{"compound": "Sc2Ti5N3", "space_group": "#166", "system": "neutral N-site vacancy", "method": "ML-DFT-r2SCAN", "net magnetic moment of the vacancy supercell relative to the pristine supercell [Bohr magnetons]": 0.004}
{"compound": "PbHfO4", "space_group": "P21", "system": "neutral O vacancy", "method": "ML-DFT-r2SCAN", "net magnetic moment of the vacancy supercell relative to the pristine supercell [Bohr magnetons]": -0.001}
{"compound": "Ni2SnO5", "space_group": "P-1", "system": "neutral O vacancy", "method": "ML-DFT-r2SCAN", "net magnetic moment of the vacancy supercell relative to the pristine supercell [Bohr magnetons]": 1.509}
{"compound": "Li12In36Po5Te2", "space_group": "#147", "system": "neutral Li-site vacancy", "method": "ML-DFT-r2SCAN", "net magnetic moment of the vacancy supercell relative to the pristine supercell [Bohr magnetons]": 0.002}